## Al0.75Ga0.25As0.3125P0.6875/GaAs1−xSbx (x = 0.9375) interface grown on InP(001)
ML-HSE06 with spin–orbit coupling results
remark: this method failed a lab check
VBO (first layer − the second layer): -1.20 eV

## FeCu4Si2HgSe8 (space group No. 31), diffusion of interstitial Cu, ion charge: 1, path: the easiest
ML-HSE06 on a learned potential's paths results
migration barrier E_m: 0.20 eV

## amorphous Zr42N47W11
ML-r²SCAN results
remark: a learned potential made the glass
ρ: 7.73 g/cm^3

## SrGa4S7 (space group No. 31)
ML-r²SCAN results
electronic part of the relative permittivity at the r²SCAN level: 5.03

## Cd3Ga3Te2As3S (space group No. 31)
ML-r²SCAN results
electron effective mass m*: 0.078 m_0

## NaGaV4O8 (space group No. 82)
ML-r2SCAN+U results
E_f: -2.40 eV per atom

## Pt (001)–pseudobrookite-structured Ta3N5 (011) interface
ML-r2SCAN+rVV10 with HSE06 band edges results
Schottky barrier Φ_n: 0.59 eV

## MgMnV(PO4)2F2 (space group No. 1)
ML-r2SCAN+U results
electron effective mass m*: 4.9 m_0

## MgNiF4 (space group No. 65)
ML-r2SCAN+U results
effective mass of holes: 7.5 m_0

## Pt3Rh on SiO2
ML-r²SCAN results
remark: a learned potential made the glass; this method failed a lab check
EWF: 5.07 eV

## Cd (0001)–CuAl2-structured Ni2B (101) interface
ML-r2SCAN+rVV10 results
remark: this method failed a lab check
separation work: 2.45 J/m²

## amorphous Ge15Si6Te58Se21 (at.%)
ML-r2SCAN+D3 results
remark: a learned potential made the glass
formation energy per atom (ΔE_f): -0.02 eV per atom